Surrogate-model predictions

We ran ML-estimated r2SCAN+rVV10 on the hexagonal ScB2 (0001)/orthorhombic AuSn4 (010) interface and found that its W_sep is 2.53 J/m^2.

We ran ML-estimated r2SCAN+rVV10 on the cubic Mo3Ge (100)/cubic K2PdCl6 (100) interface (remark: this method failed a lab check: work of separation) and found that its W_sep is 2.17 J/m^2.

When the trigonal CaMg2Sb2 (0001)/cubic GeTe (111) interface is calculated with ML-estimated r2SCAN+rVV10, the W_sep is 0.51 J/m^2.

When the cubic GaSb (110)/rhombohedral ZnTiO3 (10-14) interface is calculated with ML-estimated r2SCAN+rVV10, the W_sep is 0.47 J/m^2.

When P213 PtAl(110) on Pm-3m PrHg(110) is calculated with ML-estimated r2SCAN+rVV10, the W_sep is 2.74 J/m^2.

When the hexagonal close-packed Lu (10-10)/monoclinic Nb6C5 (11-1) interface is calculated with ML-estimated r2SCAN+rVV10, the W_sep is 4.15 J/m^2.

When P-3m1 TiSe2(0001) on Fm-3m Ni(111) is calculated with ML-estimated r2SCAN+rVV10, the W_sep is 1.6 J/m^2.

We ran ML-estimated r2SCAN+rVV10 on P63/mmc Ti2AlC(0001) on P63/mcm Y5Si3(10-10) and found that its W_sep is 3.31 J/m^2.

We ran ML-estimated r2SCAN+rVV10 on the cubic LuMg (110)/cubic RbF (100) interface (remark: this method failed a lab check: work of separation) and found that its W_sep is 0.55 J/m^2.

When TiAl (101) deposited on C-terminated WC (0001) is calculated with ML-estimated r2SCAN+rVV10 (remark: this method has passed no lab check, and failed one on pairs that react), the W_sep is 7.76 J/m^2.

When the trigonal TiTe2 (0001)/tetragonal Pt3Ge (112) interface is calculated with ML-estimated r2SCAN+rVV10, the W_sep is 1.18 J/m^2.

When I4/mmm ZrH2(112) on Pnma Ru4Si3(001) is calculated with ML-estimated r2SCAN+rVV10, the W_sep is 2.83 J/m^2.

We ran ML-estimated r2SCAN+rVV10 on the P-Ti3AlC (100)/cubic BP (100) interface (remark: this method failed a lab check: work of separation) and found that its W_sep is 3.82 J/m^2.

When the hexagonal AlB2 (0001)/orthorhombic ZrTe5 (010) interface is calculated with ML-estimated r2SCAN+rVV10, the W_sep is 0.58 J/m^2.

When the cubic TmAu (111)/L12 ThRh3 (111) interface is calculated with ML-estimated r2SCAN+rVV10, the W_sep is 3.07 J/m^2.

When the tetragonal WSi2 (001)/Cu3Au-type VIr3 (110) interface is calculated with ML-estimated r2SCAN+rVV10, the W_sep is 5.08 J/m^2.

We ran ML-estimated r2SCAN+rVV10 on the orthorhombic Pd3Te2 (110)/tetragonal BaS3 (100) interface (remark: this method failed a lab check: work of separation) and found that its W_sep is 0.9 J/m^2.

We ran ML-estimated r2SCAN+rVV10 on the CuAu-type NbIr (101)/cubic YPt3 (111) interface and found that its W_sep is 4.64 J/m^2.

When P63/mmc Ta2AlC(0001) on P63/mmc Ti(0001) is calculated with ML-estimated r2SCAN+rVV10, the W_sep is 5.19 J/m^2.

When the cubic HoTl (100)/face-centered cubic Th (110) interface is calculated with ML-estimated r2SCAN+rVV10, the W_sep is 2.39 J/m^2.

When the tetragonal SmSF (001)/monoclinic HfSe3 (101) interface is calculated with ML-estimated r2SCAN+rVV10, the W_sep is 0.48 J/m^2.

When the chalcopyrite AgInTe2 (110)/rhombohedral KLaS2 (10-14) interface is calculated with ML-estimated r2SCAN+rVV10, the W_sep is 0.43 J/m^2.

When Fd-3m LaPt2(100) on P21/m ZrTe3(001) is calculated with ML-estimated r2SCAN+rVV10, the W_sep is 1.59 J/m^2.

When the cubic Mo3Ge (100)/orthorhombic Cs2P3 (001) interface is calculated with ML-estimated r2SCAN+rVV10 (remark: this method failed a lab check: work of separation), the W_sep is 0.52 J/m^2.